Task: estimate the ML-r²SCAN+rVV10 result for double-layer GaGeTe (remark: this method failed a lab check).
Answer: work of separation 0.25 J/m^2

Task: estimate the ML-r²SCAN+rVV10 result for double-layer TaSe2 (remark: this method failed a lab check).
Answer: work of separation 0.36 J/m^2

Task: estimate the ML-r²SCAN+rVV10 result for BL Lu2GeI2 (SG #166) (remark: this method failed a lab check).
Answer: work of separation 0.24 J/m^2

Task: estimate the ML-r²SCAN+rVV10 result for double-layer MnSe2 (remark: this method failed a lab check).
Answer: work of separation 0.32 J/m^2